Estimated by a model fitted to DFT

surrogate HSE06 run on o-HfO2 [Pca21, no. 29], K–Sr defect pair (K_Hf–Sr_Hf) (remark: shallow levels aren't counted) finished: (-1/-3) defect level above the top of the valence band = 1.62 eV